hexagonal Mo2GeAs (P-6m2) was studied in ML-r²SCAN, where its enthalpy of formation equals -0.17 eV per atom. CuTiTaO5 (P21) was studied in ML-HSE06 (remark: without LO-TO splitting), where its highest-frequency Γ mode without LO–TO splitting equals 922 1/cm. Within ML-r²SCAN, a Ta5B6/AlSb(110) stack is found to have an interface energy of 1.56 J/m^2. body-centered tetragonal In(110)/cubic SrO(100) was studied in ML-r²SCAN+rVV10 with HSE06 band edges (remark: this method failed a lab check), where its n-type barrier height equals 1.74 eV.